Surrogate-model predictions

{"compound": "P6222 TaGe2(10-10) on I4/mmm La2O2Te(102)", "method": "surrogate r2SCAN+rVV10", "remark": "this method failed a lab check: work of separation", "work of separation [J/m²]": 1.33}
{"compound": "P-3m1 Sb2Te(0001) covered by Cmcm ZrSi2(010)", "method": "surrogate r2SCAN+rVV10", "work of separation [J/m²]": 1.51}
{"compound": "Ba(110) in contact with Al-ended Ta2AlC(0001) (211 MAX structure)", "method": "surrogate r2SCAN+rVV10", "remark": "this method has passed no lab check, and failed one on pairs that react", "work of separation [J/m²]": 1.75}
{"compound": "I4/mmm Ba2ZrS4(001) covered by Pm-3m Cu3Au(100)", "method": "surrogate r2SCAN+rVV10", "remark": "this method failed a lab check: work of separation", "work of separation [J/m²]": 1.27}
{"compound": "Imm2 SrSi6N8(100) on P4/nmm ThOTe(001)", "method": "surrogate r2SCAN+rVV10", "work of separation [J/m²]": 0.47}
{"compound": "Sr(111) in contact with Al-ended AlB2(0001) (aluminium diboride structure)", "method": "surrogate r2SCAN+rVV10", "remark": "this method has passed no lab check, and failed one on pairs that react", "work of separation [J/m²]": 1.42}
{"compound": "P6_3/mmc AuSn(0001) covered by I4/mcm Fe2B(001)", "method": "surrogate r2SCAN+rVV10", "work of separation [J/m²]": 2.75}
{"compound": "R3m NiS(02-21) covered by Pbcn W2C(010)", "method": "surrogate r2SCAN+rVV10", "work of separation [J/m²]": 3.35}